Learned estimates of DFT results for known or invented materials (not simulated directly)

Formula & Space group & Case & Functional & Remark & Result \\
\hline
InCu₅Ti₆ & P1̄ & (201̄) slab & ML-r2SCAN & - & work function 4.0 eV \\
Cr₂PbRaO₅ & Cc & - & ML-r2SCAN+U & - & estimated band gap 2.0 eV \\
TcYN₂ & Pnma & - & ML-HSE06 & - & estimated band gap 0.0 eV \\
melt-quenched amorphous Se₅₈Ge₂₄Si₁₃Sb₅ & - & - & ML-r2SCAN+D3 & a learned potential made the glass & formation energy -0.2 eV/atom \\
Cr₃Ga on a β-Ga₂O₃ (001) substrate & - & - & ML-r2SCAN with HSE06 band edges & this method failed a lab check & electron barrier 0.8 eV \\
film of Pd (111) on tetragonal zirconia-structured HfO₂ (001) & - & - & ML-r2SCAN+rVV10 & this method failed a lab check & work of separation 1.2 J/m² \\
Zn₆V & R3̄ & (101̄1) slab & ML-r2SCAN+rVV10 & - & work function 4.3 eV \\
β-Ga2O3/β-Al0.25Ga1.75O3 on β-Al0.5In0.25Ga1.25O3(001) & - & - & an ML model of a dielectric-dependent hybrid with spin–orbit coupling & this method failed a lab check & electron barrier from the first layer into the second 0.2 eV \\
SbSe₃ & P4/mmm & (103) slab & ML-r2SCAN+rVV10 & - & work function 4.9 eV \\
Ca₃Si₉B₃₆C & R3m & - & ML-r2SCAN & without LO-TO splitting & highest zone-center phonon 1057 cm⁻¹ \\
ScAg on a ZnTe (001) substrate & - & - & ML-r2SCAN & - & interface energy -0.5 J/m² \\
Si/Hg0.3125Zn0.5625Cd0.125S0.125Se0.875 on InP(001) & - & - & ML-HSE06 with spin–orbit coupling & this method failed a lab check & electron barrier from the first layer into the second 0.0 eV \\
SnAg₂HgS₄ & Pc & - & ML-r2SCAN+rVV10 & - & mean lattice thermal conductivity with one isotope of each element at 300 K by the Boltzmann equation in r2SCAN 0.32 W/(m K) \\
amorphous Zr38Ge23Sb26Te13 & - & - & ML-r2SCAN+rVV10 & a learned potential made the glass & density 6.3 g/cm³ \\
ErY2 & Fd-3m & (311) surface & ML-r2SCAN & - & surface energy 1.1 J/m² \\
Zr2Co17 & R-3m & (10-14) surface & ML-r2SCAN & - & surface energy 2.5 J/m² \\
Rh₅Sc₂Sb & Pbam & (010) slab & ML-r2SCAN & - & adsorption energy of CO by r2SCAN -2.6 eV \\
Fm-3m SnF3(111) on Fd-3m Si(110) & - & - & ML-r2SCAN+rVV10 with HSE06 band edges & - & valence offset (film less substrate) -2.2 eV \\
NbCrGe & P-62m & (11-21) surface & ML-r2SCAN & - & surface energy 1.8 J/m² \\
film of Mo (110) on CuAlO₂ (011̄2) & - & - & ML-r2SCAN+rVV10 with HSE06 band edges & - & electron barrier 1.8 eV \\
amorphous Ta65Si35 oxide & - & - & ML-r2SCAN & a learned potential made the glass & static dielectric constant 11 \\
MgBr₂ (0001) covered by ZrC (100) & - & - & ML-r2SCAN+rVV10 & this method failed a lab check & work of separation 0.3 J/m² \\
Ti₂HfO₆ & C2/m & - & ML-r2SCAN+rVV10 & - & bulk modulus 182 GPa \\
Ag(F) alloy at 600 K & - & - & ML-r2SCAN & - & free energy of segregation to grain boundaries -0.6 eV \\